Please note that all values here are machine-learned estimates of the indicated method's results, not actual calculations or measurements. Some random noise has been added.

Surrogate DFT-HSE06 puts the incremental binding energy (separate cluster and interstitial minus the combined complex, all neutral) for a cluster of one Be substituted next to a vacancy in diamond cubic Si with a single cobalt interstitial attached at 3.64 eV.
According to surrogate DFT-HSE06, the binding energy (positive if bound) for neutral pair from neutral constituents for a defect pair of a substitutional Mg dopant and a Cu interstitial defect in elemental silicon (Si) equals 1.81 eV.
The entry for Al<sub>3</sub>Sc(111) in contact with rock salt-type HfC(001) across an interface containing a sheet density of 1.0e15 hydrogen atoms per cm² (remark: not checked against measurements) records the surrogate DFT-r2SCAN relaxed adhesion energy (work per area to split the interface, minimized over which surface keeps the impurity) as 1.0 J m-2.
Question: For substitutional gallium where ErBi (relaxed from COD 1539423) meets Si(111) (remark: an idealized interface), what is the bulk-to-interface transfer energy (dopant energy at the best interface site minus that in the semiconductor) in surrogate DFT-r2SCAN? Answer: -0.64 eV.
When Cu<sub>3</sub>Au(111) in contact with rutile-type IrO<sub>2</sub>(110) across an interface containing chlorine impurities at 6.7e14 cm⁻² (remark: not checked against measurements) is treated with surrogate DFT-r2SCAN, the work of separation is 0.3 J m-2.
Based on surrogate DFT-r2SCAN, the relaxed film-substrate work of separation for the Tl(0001)/FeSi-type CoSi(001) junction incorporating an amount of boron equivalent to 0.44 ML (remark: not checked against measurements) is estimated at 1.11 J m-2.
